amorphous SiO2/HfO2 with an oxide layer of 50% Gd and 50% Tm by ML-r2SCAN meta-GGA (remark: a learned potential made the glass; this method failed a lab check; the HfO2 is largely crystalline) → ΔV_T -0.345 V
amorphous SiO2/HfO2 with an oxide layer of 50% Eu and 50% Ho by ML-r2SCAN meta-GGA (remark: a learned potential made the glass; this method failed a lab check; the HfO2 is largely crystalline) → ΔV_T -0.395 V
stack with a mixed oxide of holmium (50%) and gadolinium (50%) between amorphous SiO2 and amorphous HfO2 by ML-r2SCAN meta-GGA (remark: a learned potential made the glass; this method failed a lab check; the HfO2 is largely crystalline) → ΔV_T -0.392 V
amorphous SiO2/HfO2 with an oxide layer of Cs by ML-r2SCAN meta-GGA (remark: a learned potential made the glass; this method failed a lab check; the HfO2 is largely crystalline) → ΔV_T -2.185 V
stack with a mixed oxide of niobium (50%) and gadolinium (50%) between amorphous SiO2 and amorphous HfO2 by ML-r2SCAN meta-GGA (remark: a learned potential made the glass; this method failed a lab check; the HfO2 is largely crystalline) → ΔV_T -0.207 V
amorphous SiO2/HfO2 with a mixed-oxide dipole layer (50% Be, 50% Sr, 10.9×10¹⁴ cations/cm²) by ML-r2SCAN meta-GGA (remark: a learned potential made the glass; this method failed a lab check; the HfO2 is largely crystalline) → ΔV_T -0.661 V
amorphous SiO2/HfO2 with an oxide layer of 50% Sc and 50% Ti, at 3.6×10¹⁴ cations/cm² by ML-r2SCAN meta-GGA (remark: a learned potential made the glass; this method failed a lab check; the HfO2 is largely crystalline) → ΔV_T -0.070 V
amorphous SiO2/HfO2 with a mixed-oxide dipole layer (50% Ge, 50% Y, 10.9×10¹⁴ cations/cm²) by ML-r2SCAN meta-GGA (remark: a learned potential made the glass; this method failed a lab check; the HfO2 is largely crystalline) → ΔV_T -0.190 V
stack with a mixed oxide of sodium (75%) and strontium (25%) between amorphous SiO2 and amorphous HfO2 by ML-r2SCAN meta-GGA (remark: a learned potential made the glass; this method failed a lab check; the HfO2 is largely crystalline) → ΔV_T -1.528 V
amorphous SiO2/HfO2 with an oxide layer of 50% Pr and 50% Tc by ML-r2SCAN meta-GGA (remark: a learned potential made the glass; this method failed a lab check; the HfO2 is largely crystalline) → ΔV_T -0.434 V
amorphous SiO2/HfO2 with an oxide layer of 75% Ca and 25% Mo by ML-r2SCAN meta-GGA (remark: a learned potential made the glass; this method failed a lab check; the HfO2 is largely crystalline) → ΔV_T -0.673 V
stack with a mixed oxide of samarium (75%) and niobium (25%) between amorphous SiO2 and amorphous HfO2 by ML-r2SCAN meta-GGA (remark: a learned potential made the glass; this method failed a lab check; the HfO2 is largely crystalline) → ΔV_T -0.357 V
stack with a mixed oxide of terbium (75%) and zirconium (25%) between amorphous SiO2 and amorphous HfO2 by ML-r2SCAN meta-GGA (remark: a learned potential made the glass; this method failed a lab check; the HfO2 is largely crystalline) → ΔV_T -0.332 V
amorphous SiO2/HfO2 with an oxide layer of 50% Nb and 50% Tl by ML-r2SCAN meta-GGA (remark: a learned potential made the glass; this method failed a lab check; the HfO2 is largely crystalline) → ΔV_T -0.640 V
stack with a mixed oxide of dysprosium (50%) and zirconium (50%) between amorphous SiO2 and amorphous HfO2 by ML-r2SCAN meta-GGA (remark: a learned potential made the glass; this method failed a lab check; the HfO2 is largely crystalline) → ΔV_T -0.233 V
stack with a mixed oxide of copper (75%) and barium (25%) between amorphous SiO2 and amorphous HfO2 by ML-r2SCAN meta-GGA (remark: a learned potential made the glass; this method failed a lab check; the HfO2 is largely crystalline) → ΔV_T -0.880 V